Machine-learning estimates, not calculations

{"compound": "Fm-3m Mg2Si(110) on F-43m TbNiSb(110)", "method": "ML-predicted r²SCAN+rVV10", "separation work [J m-2]": 1.93}
{"compound": "Cr5B3(112) on top of tetragonal YSi2(101)", "method": "ML-predicted r²SCAN+rVV10", "separation work [J m-2]": 3.64}
{"compound": "P63/m Nb3S4(11-20) on Pmc21 AlInN2(010) [wurtzite (10-10)]", "method": "ML-predicted r²SCAN+rVV10", "remark": "this method failed a lab check: work of separation", "separation work [J m-2]": 1.32}
{"compound": "Sc2S3(001) on top of La2SiO5(100)", "method": "ML-predicted r²SCAN+rVV10", "separation work [J m-2]": 0.94}
{"compound": "CuZn(110) in contact with WB(110)", "method": "ML-predicted r²SCAN+rVV10", "remark": "this method has passed no lab check, and failed one on pairs that react", "ideal work of separation (W_sep) [J m-2]": 2.94}
{"compound": "WB2(0001) on top of SrSe(100)", "method": "ML-predicted r²SCAN+rVV10", "remark": "this method failed a lab check: work of separation", "separation work [J m-2]": 1.28}
{"compound": "Sr(111) in contact with Ti-terminated Ti2GaC(0001)", "method": "ML-predicted r²SCAN+rVV10", "remark": "this method has passed no lab check, and failed one on pairs that react", "ideal work of separation (W_sep) [J m-2]": 1.89}
{"compound": "TiB2(0001) on top of B6O(10-11)", "method": "ML-predicted r²SCAN+rVV10", "remark": "this method failed a lab check: work of separation", "separation work [J m-2]": 5.77}
{"compound": "Al3Sc(111) in contact with polar orthorhombic hafnia-structured HfO2(110)", "method": "ML-predicted r²SCAN+rVV10", "remark": "this method failed a lab check: a work of adhesion's change between two substrates", "ideal work of separation (W_sep) [J m-2]": 1.5}
{"compound": "Ir4Si5(001) on top of AlNbO4(20-1)", "method": "ML-predicted r²SCAN+rVV10", "remark": "this method failed a lab check: work of separation", "separation work [J m-2]": 0.82}
{"compound": "Fm-3m Ca(100) on Fm-3m Ir(100)", "method": "ML-predicted r²SCAN+rVV10", "separation work [J m-2]": 3.59}
{"compound": "P42/n Zr3Si(100) on Pm-3m LaAlO3(110)", "method": "ML-predicted r²SCAN+rVV10", "remark": "this method failed a lab check: work of separation", "separation work [J m-2]": 2.26}
{"compound": "ZrRu(110) on top of ScVO4(101)", "method": "ML-predicted r²SCAN+rVV10", "remark": "this method failed a lab check: work of separation", "separation work [J m-2]": 2.33}
{"compound": "SrN6(113) on top of InGaN2(100) [wurtzite (11-20)]", "method": "ML-predicted r²SCAN+rVV10", "separation work [J m-2]": 0.65}
{"compound": "NiAl(110) on top of BeSiN2(010)", "method": "ML-predicted r²SCAN+rVV10", "remark": "this method failed a lab check: work of separation", "separation work [J m-2]": 2.05}
{"compound": "KZnF3(110) on top of Ca2SiO4(100)", "method": "ML-predicted r²SCAN+rVV10", "separation work [J m-2]": 0.62}
{"compound": "ZrTe(10-10) on top of Mg(0001)", "method": "ML-predicted r²SCAN+rVV10", "separation work [J m-2]": 0.63}
{"compound": "Fm-3m Al(110) on R-3 ZnPtF6(01-12)", "method": "ML-predicted r²SCAN+rVV10", "remark": "this method failed a lab check: work of separation", "separation work [J m-2]": 1.45}
{"compound": "I41/amd YSi2(001) on Fm-3m BaTe(100)", "method": "ML-predicted r²SCAN+rVV10", "remark": "this method failed a lab check: work of separation", "separation work [J m-2]": 0.58}
{"compound": "TiRe(111) on top of Ti5Si3(0001)", "method": "ML-predicted r²SCAN+rVV10", "separation work [J m-2]": 5.83}
{"compound": "P6/mmm YCu5(10-10) on Fm-3m ThO2(111)", "method": "ML-predicted r²SCAN+rVV10", "remark": "this method failed a lab check: work of separation", "separation work [J m-2]": 1.16}
{"compound": "Fm-3m Ag(110) on Pm-3m NbIr3(111)", "method": "ML-predicted r²SCAN+rVV10", "separation work [J m-2]": 2.78}
{"compound": "Zn2SnO4(001) [spinel (100)] on top of TbN(100)", "method": "ML-predicted r²SCAN+rVV10", "separation work [J m-2]": 1.81}
{"compound": "TaRu(101) on top of V(100)", "method": "ML-predicted r²SCAN+rVV10", "separation work [J m-2]": 4.53}
{"compound": "LaRh(111) on top of RbAu(110)", "method": "ML-predicted r²SCAN+rVV10", "remark": "this method failed a lab check: work of separation", "separation work [J m-2]": 1.01}
{"compound": "NdHg(110) on top of NiSi2(111)", "method": "ML-predicted r²SCAN+rVV10", "separation work [J m-2]": 2.4}
{"compound": "SrTl(111) on top of Ti2GaN(0001)", "method": "ML-predicted r²SCAN+rVV10", "separation work [J m-2]": 2.58}
{"compound": "Cu6Sn5(001) on top of CaS(100)", "method": "ML-predicted r²SCAN+rVV10", "remark": "this method failed a lab check: work of separation", "separation work [J m-2]": 0.66}
{"compound": "WP2(021) on top of BaSi2O5(100)", "method": "ML-predicted r²SCAN+rVV10", "remark": "this method failed a lab check: work of separation", "separation work [J m-2]": 0.48}
{"compound": "Ba2Nb5O9(001) on top of InN(11-20)", "method": "ML-predicted r²SCAN+rVV10", "remark": "this method failed a lab check: work of separation", "separation work [J m-2]": 2.02}
{"compound": "SnO2(110) on top of Ba4As2O(110)", "method": "ML-predicted r²SCAN+rVV10", "separation work [J m-2]": 1.15}
{"compound": "Co2B(211) on top of HoHg(100)", "method": "ML-predicted r²SCAN+rVV10", "separation work [J m-2]": 3.71}